According to ML-r2SCAN+rVV10 with HSE06 band edges, a FeNi₃(111) [Pm3̄m]/Al₂O₃(0001) [R3̄c] Schottky contact (remark: this method failed a lab check) has an electron barrier of 4.68 eV.
According to ML-r2SCAN+rVV10 with HSE06 band edges, a TiSi₂(010) [Fddd]/Ta₃N₅(001) [Cmcm] Schottky contact (remark: this method failed a lab check) has an electron barrier of 0.16 eV.